Surrogate-model predictions

According to ML-predicted DFT-HSE06, As on Te's site next to interstitial H in ZnTe (space group F-43m) has a pairing energy (positive if bound) for $\mathrm{As_{Te}}$′ + $\mathrm{H_{i}}$′ -> ($\mathrm{As_{Te}}$-$\mathrm{H_{i}}$)′′ of -0.08 eV.